Estimates, from a fitted model

Columns: ML-estimated refractive index n; ML-estimated Debye temperature θ_D [K]
N2O8TeCl6: 1.71 168
SrSm2Eu3Ga3O13: 2.02 420
Eu3Cl8: 1.92 214
Sr3K2P2CO11: 1.61 401
LiBrO3: 1.71 322
H1.84F0.16: 1.25 177
Rb2H4Pt(N2O5)2: 1.64 218
PdRb2F4: 1.48 220